Estimates, from a fitted model

For each compound: ML-estimated volume per atom V₀ [Å³ per atom]; ML-estimated maximum zone-centre phonon frequency [THz]
AsS$_2$F$_6$ | 17.34 24.0
Bi$_2$Zn$_2$Rb$_4$Se$_7$ | 31.0 6.72
FeMnNa$_2$Ge$_6$O$_2$N$_6$ | 14.58 25.4
Al$_3$Cs$_5$As$_4$ | 34.4 12.4
Si2S2As | 22.3 18.0
DyAs$_2$ | 21.5 6.84
Rh6Cu5Ag0.8Pb0.2Se27 | 20.2 7.85
Ba5Mn2P4S18H2 | 24.3 29.8
FeY$_3$KIO$_9$ | 14.17 22.1
Ce$_3$As$_4$Ni$_3$ | 19.30 7.46
CaAl2Si2N8 | 12.55 36.8
Ti$_2$BaH$_2$O$_6$ | 11.39 63.4
PdLa$_2$CaO$_5$ | 14.29 19.7
Li$_6$CrO$_6$ | 9.95 24.9
FeH$_5$PCO$_4$F | 9.27 93.1
HgCs$_2$S$_2$ | 37.2 10.2